According to ML-r2SCAN+rVV10, amorphous Ge65Lu17La10Ta8 oxide (remark: a learned potential made the glass) has a density of 5.6 g/cm^3. At the ML-r2SCAN+rVV10 level, amorphous In42Si41W17 oxide (remark: a learned potential made the glass) shows a density of 4.9 g/cm^3. According to ML-r2SCAN+rVV10, melt-quenched amorphous Ge₀.₂₆P₀.₂₉Se₀.₄₅ (remark: a learned potential made the glass) has a density of 3.9 g/cm^3. According to ML-r2SCAN+rVV10, melt-quenched amorphous Ti₀.₂₃Se₀.₇₇ (remark: a learned potential made the glass) has a density of 4.3 g/cm^3. According to ML-r2SCAN+rVV10, melt-quenched amorphous Hf₀.₄₄Ti₀.₂₈Si₀.₂₈O₂ (remark: a learned potential made the glass) has a density of 5.8 g/cm^3. According to ML-r2SCAN+rVV10, melt-quenched amorphous Ta₀.₅₆Si₀.₂₃Sr₀.₁₆Ti₀.₀₅O₂.₁₂ (remark: a learned potential made the glass) has a density of 5.9 g/cm^3. According to ML-r2SCAN+rVV10, melt-quenched amorphous Hf₀.₅₆B₀.₁₉Ti₀.₁₆Zr₀.₀₉O₁.₉₀₅ (remark: a learned potential made the glass) has a density of 7.1 g/cm^3. According to ML-DFT-r2SCAN, amorphous Si60B33P7 (remark: a learned potential made the glass) has a density of 4.0 g/cm^3. At the ML-r2SCAN+rVV10 level, melt-quenched amorphous La₀.₆₄Ta₀.₃₆O₁.₈₆ (remark: a learned potential made the glass) shows a density of 7.0 g/cm^3. According to ML-DFT-r2SCAN, a-Cu₀.₅₆Zr₀.₀₈Si₀.₂₂B₀.₁₄ (remark: a learned potential made the glass) has a density of 6.8 g/cm^3. At the ML-r2SCAN+rVV10 level, melt-quenched amorphous P₀.₅₉Si₀.₃₁Mg₀.₁O₂.₁₉₅ (remark: a learned potential made the glass) shows a density of 2.4 g/cm^3. According to ML-r2SCAN+rVV10, melt-quenched amorphous SiCaAlOxNy (Si:Ca:Al = 66:17:17, O:N = 84:16) (remark: a learned potential made the glass) has a density of 2.7 g/cm^3. According to ML-r2SCAN+rVV10, melt-quenched amorphous Ti₀.₆₄Si₀.₂₇Hf₀.₀₉O₂ (remark: a learned potential made the glass) has a density of 3.9 g/cm^3. According to ML-r2SCAN+rVV10, amorphous Te60K20P20 oxide (remark: a learned potential made the glass) has a density of 4.6 g/cm^3. At the ML-r2SCAN+rVV10 level, amorphous Ti41Te34Se25 (remark: a learned potential made the glass) shows a density of 5.0 g/cm^3. At the ML-r2SCAN+rVV10 level, melt-quenched amorphous Zr₀.₄Al₀.₃₇Hf₀.₂₃O₁.₈₁₅ (remark: a learned potential made the glass) shows a density of 5.8 g/cm^3. At the ML-r2SCAN+rVV10 level, melt-quenched amorphous P₀.₆₄Zn₀.₁₆Ga₀.₁₅Hf₀.₀₅O₂.₀₈₅ (remark: a learned potential made the glass) shows a density of 3.3 g/cm^3. At the ML-r2SCAN+rVV10 level, amorphous Ta81Si12Sb7 oxide (remark: a learned potential made the glass) shows a density of 6.7 g/cm^3. According to ML-r2SCAN+rVV10, amorphous Ge47In12Te41 (remark: a learned potential made the glass) has a density of 5.6 g/cm^3. At the ML-r2SCAN+rVV10 level, amorphous Fe oxynitride with 15% N (remark: a learned potential made the glass) shows a density of 5.3 g/cm^3. At the ML-DFT-r2SCAN level, amorphous Zr68P32 (remark: a learned potential made the glass) shows a density of 6.0 g/cm^3. According to ML-r2SCAN+rVV10, melt-quenched amorphous In₀.₁₆Sn₀.₁₂As₀.₁₉Se₀.₅₃ (remark: a learned potential made the glass) has a density of 5.2 g/cm^3. According to ML-r2SCAN+rVV10, amorphous Sb34Te25S41 (remark: a learned potential made the glass) has a density of 4.7 g/cm^3. According to ML-r2SCAN+rVV10, melt-quenched amorphous Hf₀.₆₄Si₀.₁₇Zr₀.₁₃Al₀.₀₆O₁.₉₇ (remark: a learned potential made the glass) has a density of 7.4 g/cm^3. According to ML-DFT-r2SCAN, melt-quenched amorphous Ni₀.₆₄P₀.₁₃N₀.₂₃ (remark: a learned potential made the glass) has a density of 6.9 g/cm^3. According to ML-r2SCAN+rVV10, amorphous Al82C18 oxynitride with 17% N (remark: a learned potential made the glass) has a density of 3.2 g/cm^3. According to ML-r2SCAN+rVV10, melt-quenched amorphous Al₀.₈₈Pb₀.₀₇Zr₀.₀₅O₁.₄₉ (remark: a learned potential made the glass) has a density of 3.8 g/cm^3. According to ML-DFT-r2SCAN, a-Ni₀.₄₈Fe₀.₃₄B₀.₁₈ (remark: a learned potential made the glass) has a density of 8.0 g/cm^3. At the ML-r2SCAN+rVV10 level, melt-quenched amorphous Sn₀.₃₇Zn₀.₂₄Ge₀.₂₄Si₀.₁₅O₁.₇₆ (remark: a learned potential made the glass) shows a density of 5.2 g/cm^3. At the ML-r2SCAN+rVV10 level, amorphous Sn46Mo29Al19Ga6 oxide (remark: a learned potential made the glass) shows a density of 5.6 g/cm^3. According to ML-r2SCAN+rVV10, melt-quenched amorphous SiZrHfOxNy (Si:Zr:Hf = 50:35:15, O:N = 50:50) (remark: a learned potential made the glass) has a density of 5.0 g/cm^3. At the ML-r2SCAN+rVV10 level, melt-quenched amorphous SiZrOxNy (Si:Zr = 83:17, O:N = 66:34) (remark: a learned potential made the glass) shows a density of 3.1 g/cm^3.